Rough figures, taken from calculations and perturbed at random

When a single Ge atom replacing Y paired with the Hf-on-Y substitution at nearest-neighbour distance in bixbyite Y2O3 is calculated with approximate HSE06 (remark: some electrons of Ge_Y(-2) may be the host's own), the binding energy (positive if they attract) (Ge_Y(-2) + Hf_Y(0) → Ge_Y–Hf_Y(-2)) is 0.64 eV.
We ran approximate HSE06 on a H_i interstitial beside antimony at a silicon site in Si-I and found that its transition level above valence band (+2/0) is -0.52 eV.